Within ML-r2SCAN + SOC, CaThBr<sub>6</sub> (space group Pmma) is found to have a conduction-band spin splitting Δ<sub>c</sub> of 0 meV.

Cs2Cu2PtSe4 (space group P42/mcm) was studied in ML-r2SCAN + SOC, where its conduction-band spin splitting Δ<sub>c</sub> equals 0 meV.

Within ML-r2SCAN + SOC, CaHf2SO8 (space group Cmmm) is found to have a conduction-band spin splitting Δ<sub>c</sub> of 0 meV.

Within ML-r2SCAN + SOC, SrYCuSe<sub>3</sub> (space group Cmcm) is found to have a conduction-band spin splitting Δ<sub>c</sub> of 0 meV.